Estimates, from a fitted model

Each compound, then its ML-estimated a lattice parameter [Angstrom]
hexagonal AlIr4Gd (P6/mmm) | 6.4
K3AuS2 (R-3c) | 8.4
K3ReO5 (P31) | 8.0
Mg2W5O16 (I4/mmm) | 5.21
cubic HfAl0.77Zn2.23 (Pm-3m) | 4.10
tetragonal CoHf5Sb2 (I4/mcm) | 8.7
cubic Co10Na (Im-3) | 8.7
hexagonal IrPr2S3 (P63/mmc) | 5.49
cubic Ca3.7Gd0.3Ga3 (I-43d) | 10.7
rhombohedral ErAgO2 (R-3m) | 3.42
Mg2Ga2Se5 (P-3m1) | 3.89
rhombohedral Al3InP4O12 (R32) | 9.3
Y2FeTaO7 (Fd-3m) | 8.6
cubic Nd3SiBr3 (I4132) | 11.1
tetragonal YAs2Ru2 (I4/mmm) | 4.10
rhombohedral CaRb2C2O6 (R-3m) | 5.48
rhombohedral Fe15Er2CaK7O30 (R32) | 6.4
hexagonal In3CrLa (P63/mmc) | 5.65
cubic GaMgRbF6 (Fd-3m) | 9.3
Na4ZnAs2 (R-3m) | 5.11
DyNaSe2 (R-3m) | 4.11
tetragonal Tb2Hf3Si4 (P41212) | 6.6
tetragonal PbMo0.78W0.22O4 (I41/a) | 5.53
hexagonal LaV5.88Pd0.12Sn6 (P6/mmm) | 5.86